# ML estimates for possibly hypothetical materials

an ML model of the study of adsorption in HSE06 (starting from r2SCAN's structures) gives the (101) Mn$_{2}$FePt$_{5}$ surface [P4/mmm] an energy of sulfur adsorption with the Heyd–Scuseria–Ernzerhof (HSE06) functional of -1.7 eV.

ML-r²SCAN gives monoclinic TbNbO$_{4}$ (remark: without LO-TO splitting) a maximum zone-center phonon frequency (no LO-TO splitting) of 806 1/cm.

ML-r²SCAN predicts that SrScPuO$_{6}$ [P-31c] has an E$_{form}$ of -3.1 eV atom⁻¹.

ML-r²SCAN predicts that the (20-1) Ca$_{2}$Zr$_{3}$O$_{8}$ surface [C2/m] has a surface energy per unit area of 1.0 J m⁻².

ML-r²SCAN predicts that AgPSe [Cmc2$_{1}$] has a B$_{0}$ of 53 GPa.

ML-r2SCAN+rVV10 gives amorphous Sr84Nb16 oxide (remark: a learned potential made the glass) a density ρ of 4.5 g/cm^3.

ML-HSE06 predicts that Sr$_{4}$Y$_{3}$Ta$_{4}$WO$_{21}$ [C2/c] has an ε$_{∞}$ of 4.1.

ML-r2SCAN with HSE06 band edges gives Ni on the Ag site in Ag$_{2}$In$_{2}$Se$_{3}$S [C2] (remark: further charges may be stable) a (0/-) defect level above the top of the valence band of 1.5 eV.